# A fitted model's guesses for materials that may not exist (not calculations)

| Formula | Space group | Case | Method | Remark | Result |
|---|---|---|---|---|---|
| Ca4AlSb3 | P63/mmc | - | ML-r2SCAN meta-GGA | - | estimated band gap E_g 0.28 eV |
| SrAgGa2Sn | Imm2 | - | ML-r2SCAN meta-GGA | - | B_0 56 GPa |
| ordered In0.75Ga0.25Te | R3m | - | ML-r2SCAN+rVV10 | - | rigidity modulus 13.3 GPa |
| LiP5 | P6/mmm | (20-21) surface | ML-r2SCAN meta-GGA | - | WF 4.71 eV |
| FeB4 on N-terminated diamond(001) | - | - | ML-r2SCAN meta-GGA | - | interface energy E_int 3.24 J/m² |
| Al3Sc (111)/Sr-terminated orthorhombic perovskite-type SrHfO3 (101) | - | - | ML-r2SCAN+rVV10 with HSE06 band edges | - | electron Schottky barrier 1.65 eV |
| La4NBr3Cl2 | C2/m | - | ML-r2SCAN+rVV10 | - | formation energy per atom -2.09 eV/atom |
| Be2HfSiN4 | I-4 | vacancy on the N sublattice | ML-DD-RSH-CAM | further charges may be stable | (-/0) thermodynamic transition level above the valence band edge 4.38 eV |
| Sr3Co2TiO9 | C2 | - | ML-r2SCAN+U | - | B_0 154 GPa |
| SrCa2As2 | P-1 | interstitial Sr | ML-r2SCAN+rVV10 with HSE06 band edges | further charges may be stable | (0/+) thermodynamic transition level above the valence band edge 1.99 eV |
| NaNi3O4 | I41 | - | ML-r2SCAN+U | - | B_0 162 GPa |
| VIr3–GaP (110) interface | - | - | ML-r2SCAN meta-GGA | - | interface energy E_int 0.96 J/m² |
| CsCaBr3 | Pm-3m | - | ML-r2SCAN+rVV10 | - | effective hole mass 1.97 m₀ |
| Sr7Sc6Al25Pt9 | Pmm2 | - | ML-r2SCAN meta-GGA | - | rigidity modulus 52 GPa |
| Li4Ag2Sn6Te3Se6 | P21/c | - | ML-DD-RSH-CAM with spin-orbit coupling | - | estimated band gap E_g 0.89 eV |
| Sc4Nb3Si8Sn3 | Pm | - | ML-r2SCAN meta-GGA | - | electron-phonon resistivity at 300 K 38.5 micro-ohm cm |